Machine-learning estimates for possibly hypothetical materials (not simulated directly):

When Sc6CoIrPd4Rh3 (P3m1) is calculated with ML-DFT-PBEsol, the modulus of elasticity in shear is 54 GPa.

When Ga9In3S25Sn8 (P21) is calculated with ML-r²SCAN+rVV10, the modulus of elasticity in shear is 18.8 GPa.

We ran ML-DFT (r2SCAN) on Cu2Rh3Zn (P4/mmm) and found that its modulus of elasticity in shear is 74 GPa.

When Al4NdNi (Cmcm) is calculated with ML-DFT (r2SCAN), the modulus of elasticity in shear is 65 GPa.

When C4H10N16O8 (P-1) is calculated with ML-r²SCAN+rVV10, the modulus of elasticity in shear is 9.0 GPa.

We ran ML-DFT-PBEsol on BaBi2Cu5Y12 (Cm) and found that its modulus of elasticity in shear is 23.7 GPa.

When C6H8S4 (I41/amd) is calculated with ML-DFT (r2SCAN), the modulus of elasticity in shear is 5.7 GPa.

When SiSr2Y14Zn7 (I4/mmm) is calculated with ML-r²SCAN+rVV10, the modulus of elasticity in shear is 30.7 GPa.